Properties predicted by machine learning (not calculations):

ML-r2SCAN+rVV10 run on cubic Ru1 Sb1 Ti1(110) surface (F-43m, cubic) finished: E_surf = 1.7 J/m^2
ML-r2SCAN+U run on trigonal Gd14 O20 Se1(11-21) surface (P-3, trigonal) finished: E_surf = 1.0 J/m^2
ML-r2SCAN run on rhombohedral Ba2 N2 Nd1(0001) surface (R3m, rhombohedral) finished: E_surf = 0.3 J/m^2
ML-r2SCAN run on trigonal Ba3 Bi2 O9 Th1(01-11) surface (P-3m1, trigonal) finished: E_surf = 0.6 J/m^2
ML-r2SCAN run on cubic Nb1 O1 Zr3(110) surface (Pm-3m, cubic) finished: E_surf = 2.0 J/m^2
ML-r2SCAN+rVV10 run on orthorhombic Ag1 Ba2 Sb1(131) surface (Amm2, orthorhombic) finished: E_surf = 0.6 J/m^2
ML-r2SCAN run on tetragonal Ag1 Al1 Hg2 Te4(103) surface (I-42m, tetragonal) finished: E_surf = 0.3 J/m^2
ML-r2SCAN run on monoclinic Al2 B2 Sc1 Te6 Y1(10-1) surface (P2/m, monoclinic) finished: E_surf = 0.2 J/m^2
ML-r2SCAN run on tetragonal Ni1 Ti8 Zn3(113) surface (P4/mmm, tetragonal) finished: E_surf = 2.0 J/m^2
ML-r2SCAN run on triclinic Hg8 Mg8 N1 P31 Sn16(1-10) surface (P1, triclinic) finished: E_surf = 0.7 J/m^2
ML-r2SCAN run on hexagonal Fe1 Hf6 In2(10-11) surface (P-62m, hexagonal) finished: E_surf = 1.8 J/m^2
ML-r2SCAN run on Mg6Sc3Fe5O20 (P-62m), (11-21) surface finished: E_surf = 1.3 J/m^2
ML-r2SCAN+rVV10 run on cubic Ir1 Mn2 Zn1(111) surface (Fm-3m, cubic) finished: E_surf = 2.2 J/m^2
ML-r2SCAN run on Ba3Ca2O5 (Cm), (11-4) surface finished: E_surf = 0.6 J/m^2
ML-r2SCAN run on trigonal Be2 Mg1 O8 P2(01-11) surface (P-3, trigonal) finished: E_surf = 0.7 J/m^2
ML-r2SCAN run on hexagonal Al1 H1 Li1 P1(0001) surface (P6_3mc, hexagonal) finished: E_surf = 0.4 J/m^2